ML estimates for materials that may not exist (not calculations).

Formula, Space group, Functional, Predicted band gap [eV]
ZnBH₂Br₃OF₆, "P1̄, triclinic", ML-hybrid DFT (HSE06), 3.1